Output of a DFT surrogate for possibly hypothetical materials (not simulated directly)

According to ML-r²SCAN, Cs$_2$Li(NH$_2$)$_3$ (space group P4$_2$/m) has a low-frequency dielectric constant of 12.0.